Machine-learning estimates, not calculations

| compound | functional | work of separation [J m-2] |
|---|---|---|
| P6/mmm LaCu2(10-11) on Im-3m Cr(110) | ML-r²SCAN+rVV10 | 2.75 |
| Cmc21 BaZnF4(010) on P4/nmm PrOCl(001) | ML-r²SCAN+rVV10 | 0.36 |